At the ML-HSE06 + SOC level, the junction between In0.6875Ga0.3125As0.8125P0.1875 and InxGa1−xP (x = 0.75) grown on GaAs(001) (remark: this method failed a lab check) shows a valence band offset ΔE_v (positive if lower in In0.75Ga0.25P) of 0.5 eV.
At the ML-HSE06 + SOC level, ZnSe0.8125Te0.1875/Al0.1875Ga0.8125As0.75P0.25 on GaAs(001) (remark: this method failed a lab check) shows a valence band offset ΔE_v (positive if lower in Al0.1875Ga0.8125As0.75P0.25) of -0.4 eV.
At the ML-HSE06 + SOC level, the junction between Si and Si1−xGex (x = 0.65625) grown on In0.1875Al0.8125P(001) (remark: this method failed a lab check) shows a valence band offset ΔE_v (positive if lower in Si0.34375Ge0.65625) of -0.5 eV.
At the ML-HSE06 + SOC level, the junction between InxGa1−xAs (x = 0.25) and HgxMg1−xS (x = 0.125) grown on InP(001) (remark: this method failed a lab check) shows a valence band offset ΔE_v (positive if lower in Hg0.125Mg0.875S) of 1.9 eV.
At the ML-HSE06 + SOC level, the junction between InxGa1−xAs (x = 0.875) and AlAs1−xSbx (x = 0.5625) grown on InP(001) (remark: this method failed a lab check) shows a valence band offset ΔE_v (positive if lower in AlAs0.4375Sb0.5625) of 0.1 eV.
At the ML-HSE06 + SOC level, the junction between GaSb and Hg0.6875Mg0.3125Se0.8125Te0.1875 grown on InAs(001) (remark: this method failed a lab check) shows a valence band offset ΔE_v (positive if lower in Hg0.6875Mg0.3125Se0.8125Te0.1875) of 0.9 eV.
At the ML-HSE06 + SOC level, In0.5625Al0.4375As/Hg0.25Cd0.75S0.9375Se0.0625 on InP(001) (remark: this method failed a lab check) shows a valence band offset ΔE_v (positive if lower in Hg0.25Cd0.75S0.9375Se0.0625) of 0.9 eV.
According to ML-HSE06 + SOC, the junction between Si1−xGex (x = 0.875) and Zn0.8125Mg0.1875Se0.8125Te0.1875 grown on ZnS0.4Te0.6(110) (remark: this method failed a lab check) has a valence band offset ΔE_v (positive if lower in Zn0.8125Mg0.1875Se0.8125Te0.1875) of 1.4 eV.